Approximate values from a learned model for real and hypothetical materials

Formula	Symmetry	System	Theory	Remark	Result
CdSe	F-43m, cubic	Li on the Cd site	ML-HSE06	further charges may be stable	charge-state transition level (0/-) referenced to the VBM 0.07 eV
Zr3Au	Pm-3n	-	ML-r2SCAN	-	electron-phonon resistivity at 300 K 51 μΩ-cm
CuO6Ra2W	I4/mmm, tetragonal	(001)-oriented surface, from the bulk band edges	ML-r2SCAN	-	ionization potential 3.12 eV
amorphous Zn67Hf16In12Sn5 oxide	-	-	ML-r²SCAN+rVV10	a learned potential made the glass	mass density (ρ) 6.66 g cm⁻³
a-Ca0.42Hf0.39Si0.19O1.58	-	-	ML-r²SCAN with HSE06's shift	a learned potential made the glass; this method failed a lab check	estimated Tauc band gap 5.77 eV
amorphous Si66B34 oxynitride with 15% N	-	-	ML-r²SCAN+rVV10	a learned potential made the glass	mass density (ρ) 2.17 g cm⁻³
B3Lu	Pmma, orthorhombic	(001)-oriented surface	ML-RPBE	-	ΔE_C (RPBE) 1.79 eV
amorphous Zr0.9Ga0.1O1.95 on AlGaAs2	-	-	ML-r²SCAN with hybrid band edges	a learned potential made the glass; this method failed a lab check	CBO (Zr0.9Ga0.1O1.95 relative to AlGaAs2) 0.81 eV
ZrSiSe–monolayer phosphorene interface	-	-	ML-r²SCAN+rVV10 with HSE06 band edges	this method failed a lab check	n-type Schottky barrier 0.95 eV
KAlBr4	P21/c	(10-4) surface, from the bulk band edges	ML-HSE06	-	ionization potential 7.83 eV
I4MgNaRb	P4/ncc, tetragonal	-	ML-r2SCAN	-	r2SCAN electronic dielectric constant 3.12
amorphous lanthanum silicon oxynitride (La0.58Si0.42O1.489N0.147)	-	-	an ML model of a learned potential	-	mass density (ρ) 5.00 g cm⁻³
Ca solute in Rh at 450 K	-	-	ML-r2SCAN	-	ΔG_seg (bulk → GB) -1.27 eV
Al0.5625Ga0.4375As0.1875P0.8125/Al0.125Ga0.875As0.125P0.875 on GaP(110)	-	-	ML-HSE06 with spin–orbit coupling	this method failed a lab check	VBO (Al0.5625Ga0.4375As0.1875P0.8125 − Al0.125Ga0.875As0.125P0.875) -0.18 eV
ZnInAsTe	R3m	Te on As's site	ML-HSE06	further charges may be stable	charge-state transition level (+/0) referenced to the VBM 1.03 eV
Ga6Se4Te	Cmcm, orthorhombic	300 K	ML-r²SCAN+rVV10	-	κ_L (isotopically pure) 4.5 W/mK